Within ML-r²SCAN, Sr3CaMg2U3N9 (Pnma, No. 62) is found to have a mean lattice thermal conductivity with one isotope of each element at 300 K by the Boltzmann equation in r2SCAN of 4.6 W/(m K).
Within ML-HSE06, zinc pyrophosphate (C2/m, No. 12) is found to have a predicted band gap of 5.97 eV.
Mg8MnCo15Sb9 (P3) was studied in ML-r²SCAN, where its predicted band gap equals 0.00 eV.
Within ML-r2SCAN+rVV10 with HSE06 band edges, a vacant barium site in BaFe2Se3 (Pmc2_1, No. 26) (remark: further charges may be stable) is found to have a transition level above valence band (0/-1) of 0.38 eV.
Within ML-r2SCAN+rVV10, V2CTe2 (P-3m1, No. 164) is found to have a formation energy of -0.44 eV/atom.
Within ML-r²SCAN, Ti6Al4Zn3Ga3 (Pmmm, No. 47) is found to have a phonon-limited resistivity at 300 K of 28.5 μΩ cm.
Within ML-r2SCAN+rVV10, monolayer ZrS2 on VN(100) is found to have a unrelaxed work of separation of 0.86 J/m².
amorphous Si57Sr28Ta15 oxynitride with 23% N was studied in an ML model of a learned potential, where its density equals 4.05 g/cm³.
Na3Co3Ge4O14 (Cm, No. 8) was studied in ML-r2SCANh, where its predicted band gap equals 3.60 eV.
Within ML-r2SCAN+rVV10, NaVAg2Se4 (P2_1, No. 4) is found to have a shear modulus of 6.7 GPa.
Within an ML model of a dielectric-dependent hybrid + spin-orbit coupling, KTa0.25Nb0.75O3/Ba0.5Sr0.5TiO3 on KTaO3(001) (remark: this method failed a lab check) is found to have an electron barrier from the first layer into the second of 0.46 eV.
Within ML-r2SCAN with HSE06 band edges, ScRu on AlGaN2(10-10) (remark: this method failed a lab check) is found to have an electron barrier of 1.70 eV.
the Ti5Si3/AlGaAs2(001) interface was studied in ML-r²SCAN, where its interface energy equals 0.60 J/m².
Within ML-r²SCAN, Y3Sc11Ge6Te4As3C (R-3m, No. 166) is found to have a formation energy of -1.23 eV/atom.
a GaSb/Cd0.375Mg0.625S0.0625Se0.9375 heterostructure, pseudomorphic on In0.7Al0.3As(001) was studied in ML-HSE06 + spin-orbit coupling (remark: this method failed a lab check), where its electron barrier from the first layer into the second equals -0.28 eV.
A lithium interstitial in zinc metavanadate (C2/m, No. 12) was studied in ML-DD-RSH-CAM (remark: further charges may be stable), where its transition level above valence band (+1/0) equals 2.72 eV.
La2MgAl (Fm-3m, No. 225) was studied in ML-r²SCAN, where its predicted band gap equals 0.00 eV.
Within ML-r2SCAN+rVV10, Re(10-10) (P6_3/mmc) deposited on Fe(110) (Im-3m) (remark: this method failed a lab check) is found to have a work of separation of 5.42 J/m².
Within ML-r²SCAN, the (001) surface of CaAl4PtS9 (Pbca) is found to have an ionization energy of 5.59 eV.
Within ML-r2SCAN+rVV10, Rb8FeSb7S16 (C2, No. 5) is found to have a mean electron effective mass of 17.6 m_e.
The (110) facet of MgAgAs (Pnma, No. 62) was studied in ML-r²SCAN, where its work function equals 4.27 eV.
Within ML-r2SCAN+rVV10 with HSE06 band edges, a Co(0001) coating on scheelite-structured LiYF4(112) is found to have an electron barrier of 4.19 eV.
Within ML-r2SCAN+rVV10, amorphous SnO2-Ga2O3-In2O3 (28.7 mol% Ga2O3 and 11.2 mol% In2O3, balance SnO2) (remark: a learned potential made the glass) is found to have a density of 6.21 g/cm³.
Within ML-r2SCAN+rVV10 on a learned potential's paths, fluorine vacancy migration in SnSb2F8 (Pca2_1, No. 29) (ion charge: 1, path: the easiest) is found to have a migration barrier of 0.18 eV.
Within ML-r²SCAN, Si and Mg on each other's sites in MgSi2 (P6/mmm) (charge: 0) is found to have an energy to exchange two nearby atoms of 0.94 eV.
ScGe3N5 (P6_3/mmc, No. 194) was studied in ML-r²SCAN, where its static dielectric constant equals 14.6.
Within ML-r2SCAN+rVV10 with HSE06 band edges, the ML WSe2/Sb(01-12) interface (remark: this method failed a lab check) is found to have an electron barrier of 0.75 eV.
Ca2ZrSe4 (Pnma) was studied in ML-r2SCAN+rVV10, where its bulk modulus equals 46.6 GPa.
Within ML-r²SCAN, LaHfPAu2O9 (C2/c, No. 15) (temperature: 300) is found to have a mean lattice thermal conductivity with one isotope of each element at 300 K by the Boltzmann equation in r2SCAN of 4.4 W/(m K).
a Co(0001) coating on fluorite-structured ThO2(111) was studied in ML-r2SCAN+rVV10 with HSE06 band edges, where its electron barrier equals 2.36 eV.
Rb2Na2PuO4 (C2/m, No. 12) (at a temperature of 300 K) was studied in ML-r²SCAN, where its isotopically pure lattice thermal conductivity equals 2.88 W/(m K).
Within ML-HSE06, substitutional niobium on the zirconium site in ordered Hf0.25Zr0.75O2 (I-42m, No. 121) (remark: further charges may be stable) is found to have a transition level above valence band (+1/0) of 3.98 eV.